Machine-learning estimates, not calculations

When cubic FeNi3(111) deposited on tetragonal Mo5Ge3(110) is calculated with surrogate r2SCAN+rVV10, the separation work is 3.9 J/m2.

When hexagonal NbN(10-10) deposited on tetragonal Y2BiO2(103) is calculated with surrogate r2SCAN+rVV10, the separation work is 1.4 J/m2.

When Fd-3m PrPt2(100) on P-4m2 InGaP2(112) [zincblende (110)] is calculated with surrogate r2SCAN+rVV10 (remark: this method failed a lab check: work of separation), the separation work is 2.2 J/m2.

When orthorhombic SrRuO3(100) deposited on cubic Rh(110) is calculated with surrogate r2SCAN+rVV10, the separation work is 2.5 J/m2.